NaYLuHO4 [P21]
functional: ML-r2SCAN+U+rVV10
predicted min. direct gap: 4.6 eV

ThGe8Pb7O24 [C2/m]
functional: ML-GW (G0W0@r2SCAN)
predicted min. direct gap: 3.2 eV

Ca3YAlSb4 [C2/m]
functional: ML-r²SCAN
predicted min. direct gap: 0.4 eV

Cs3KRb2Cr3Se12 [R3m]
functional: ML-HSE06
predicted min. direct gap: 1.2 eV

BaSrNb10O20 [P-1]
functional: ML-r²SCAN
predicted min. direct gap: 0.3 eV

Rb2(AsO4)H [Pnnm]
functional: ML-r²SCAN
predicted min. direct gap: 4.6 eV

Y3RuO7 [Amm2]
functional: ML-r²SCAN
predicted min. direct gap: 1.3 eV

KCaInH6 [Cc]
functional: ML-HSE06
predicted min. direct gap: 4.0 eV

K2NaBeCoC7N8 [P21/c]
functional: ML-r²SCAN
predicted min. direct gap: 5.1 eV

Si3Sb2Te3 [Pmn21]
functional: ML-HSE06
predicted min. direct gap: 0.7 eV

LaGdSiO5 [C2/c]
functional: ML-r²SCAN
predicted min. direct gap: 4.8 eV

Ag2NbV2S6 [P-1]
functional: ML-r²SCAN
predicted min. direct gap: 0.3 eV

CsRbUSn2S6 [P1]
functional: ML-r²SCAN
predicted min. direct gap: 0.9 eV

InOF [P21]
functional: ML-HSE06
predicted min. direct gap: 3.0 eV

MgInAl2AsSe4 [P1]
functional: ML-HSE06
predicted min. direct gap: 2.7 eV

Sm3ReO8 [P21/c]
functional: ML-r²SCAN
remark: 4f levels left out
predicted min. direct gap: 2.1 eV

ZnSO4 [Cmcm]
functional: ML-HSE06
predicted min. direct gap: 6.3 eV

Cs2In3US6 [Fmmm]
functional: ML-HSE06
predicted min. direct gap: 1.7 eV

W7Se2Te28 [P1]
functional: ML-HSE06+D3
predicted min. direct gap: 0.9 eV

AuGaZrO4 [P31m]
functional: ML-HSE06
predicted min. direct gap: 2.4 eV

KRb2La3Hf2TiO12 [P2]
functional: ML-HSE06
predicted min. direct gap: 4.7 eV

Y2ZnPtO6 [C2/m]
functional: ML-HSE06
predicted min. direct gap: 3.7 eV

SrCu(SO4)2 [P-1]
functional: ML-r2SCAN+U
predicted min. direct gap: 2.4 eV

SrMgMoO5 [C2/m]
functional: ML-r²SCAN
predicted min. direct gap: 2.9 eV

LiCa2Be(B2O5)(BO3) [P21/c]
functional: ML-HSE06
predicted min. direct gap: 7.0 eV

K3Mg2SbO6 [C2/m]
functional: ML-r²SCAN
predicted min. direct gap: 4.1 eV

Ca(NH3)2Br2 [C2/m]
functional: ML-r2SCAN+rVV10
predicted min. direct gap: 5.0 eV

Ba2Sr2Ce4O13 [Pm]
functional: ML-HSE06
predicted min. direct gap: 4.0 eV

CaInFeWO7 [Imma]
functional: ML-GW (G0W0@r2SCAN)
predicted min. direct gap: 2.9 eV

NaLiLaYC4O12 [P222]
functional: ML-HSE06
predicted min. direct gap: 6.8 eV

MgNiSe2 [Pmm2]
functional: ML-HSE06
predicted min. direct gap: 1.9 eV

BaAg2Br4 [I-42d]
functional: ML-HSE06
predicted min. direct gap: 3.6 eV